ML estimates for possibly hypothetical materials (not calculations)

When YPtZnSi2 (I-4m2) is calculated with ML-r2SCAN meta-GGA, the lowest unscreened intraband plasma energy over electric-field directions is 4.1 eV.

When Fe3Be (#225) is calculated with ML-r2SCAN meta-GGA, the lowest unscreened intraband plasma energy over electric-field directions is 6.4 eV.

When Ca2CdBi3 (Pmm2) is calculated with ML-r2SCAN+rVV10, the lowest unscreened intraband plasma energy over electric-field directions is 3.1 eV.

We ran ML-r2SCAN meta-GGA on Ti3MnCo9Sn (#63) and found that its lowest unscreened intraband plasma energy over electric-field directions is 2.2 eV.

We ran ML-r2SCAN meta-GGA on Nb4Ni3Cu (Pmm2) and found that its lowest unscreened intraband plasma energy over electric-field directions is 3.2 eV.

We ran ML-r2SCAN meta-GGA on GeAg4Al4 (#87) and found that its lowest unscreened intraband plasma energy over electric-field directions is 5.8 eV.

When HfBi (#129) is calculated with ML-r2SCAN+rVV10, the lowest unscreened intraband plasma energy over electric-field directions is 2.6 eV.

We ran ML-r2SCAN meta-GGA on Sc2HfPt2 (P-3m1) and found that its lowest unscreened intraband plasma energy over electric-field directions is 3.2 eV.

When Ga4RuPtGe2 (#187) is calculated with ML-r2SCAN meta-GGA, the lowest unscreened intraband plasma energy over electric-field directions is 3.2 eV.

We ran ML-r2SCAN meta-GGA on CuRh2Ir5 (I4/mmm) and found that its lowest unscreened intraband plasma energy over electric-field directions is 4.7 eV.

We ran ML-r2SCAN meta-GGA on Ir5Pt (#65) and found that its lowest unscreened intraband plasma energy over electric-field directions is 7.7 eV.

We ran ML-r2SCAN meta-GGA on Ca2Ag6P3 (P-62m) and found that its lowest unscreened intraband plasma energy over electric-field directions is 1.4 eV.